Estimates, from a fitted model

# ML-estimated bulk modulus [GPa]; ML-estimated thermal conductivity [W/(cm K)]
Cr8N: 210 0.10
Y2Sn2S7: 62 0.011
Na8Se (P42/mnm): 10 0.54
Ce0.5Dy0.5Te1.95 (P4/nmm): 58 0.09
Li24Si136: 90 0.10
ScBTe3: 31 0.023
Cu2HfV: 140 0.21
HgTiHfI: 65 0.032
V2TiO7: 58 0.039
Tl2Se3: 22 0.0054
Ca10As6O26H2: 80 0.024
FeSi0.25Ge0.75: 150 0.028
HgH2: 15 0.029
CeGaPt3: 140 0.13
GaAsRh: 140 0.072
Ho0.992La0.008As0.994P0.006O4: 140 0.08
Tb0.04La1.96Pb2O7: 150 0.020
Er5Si3: 79 0.030
CuSc6Se10: 68 0.021
FePt0.95Pd0.05: 220 0.65
Co2ZnSe4 (Fd-3m): 90 0.030
CoSm2Se3: 67 0.011
Pt11Hf9: 200 0.075
ZrSeO5: 65 0.045